# Predictions of a model fitted to DFT for known or invented materials

ML-r2SCAN run on lanthanum calcium gold phosphide LaCaAuP₂ (P3m1, #156) finished: maximum e31,f = 0.83 C m⁻²
ML-r2SCAN run on SnBe₄Er₄GeO₁₄ (R3m, #160) finished: maximum e31,f = 0.51 C m⁻²
ML-r2SCAN run on V₂MgTeO₈ (P2₁, #4) finished: maximum e31,f = 0.48 C m⁻²
ML-r2SCAN run on indium yttrium nitride InY₂N₃ (Cmc2₁, #36) finished: maximum e31,f = 1.36 C m⁻²
ML-r2SCAN run on Bi₂Ga₄S₆O₃ (Cc, #9) finished: maximum e31,f = 0.53 C m⁻²
ML-r2SCAN run on gadolinium uranium hafnium oxide Gd₂UHfO₈ (Pmm2, #25) finished: maximum e31,f = 1.23 C m⁻²
ML-r²SCAN+U and HSE06 run on Ti9HfO20 (P1) finished: maximum e31,f = 1.09 C m⁻²
ML-r2SCAN run on GaInHgSe₂O₂ (P1, #1) finished: maximum e31,f = 0.65 C m⁻²
ML-r²SCAN+rVV10 and r²SCAN run on MoW3Se3O9 (P1) finished: maximum e31,f = 0.79 C m⁻²
ML-r2SCAN run on silver yttrium aluminum sulfide AgYAl₄S₈ (P4̄2m, #111) finished: maximum e31,f = 0.234 C m⁻²
ML-r2SCAN run on Zr3O3P2 (Cm) finished: maximum e31,f = 0.46 C m⁻²
ML-r2SCAN run on SrGa4O7 (Pmn21) finished: maximum e31,f = 0.62 C m⁻²
ML-r²SCAN+rVV10 and r²SCAN run on AlMgSbTe (R3m, #160) finished: maximum e31,f = 0.067 C m⁻²
ML-r²SCAN+rVV10 and r²SCAN run on Be2Si2SbP3 (C2) finished: maximum e31,f = 0.157 C m⁻²
ML-r2SCAN run on Ga₂BeP₂O₇ (R32, #155) finished: maximum e31,f = 0.187 C m⁻²
ML-r2SCAN run on calcium magnesium phosphide Ca₂MgP₂ (Cmc2₁, #36) finished: maximum e31,f = 0.55 C m⁻²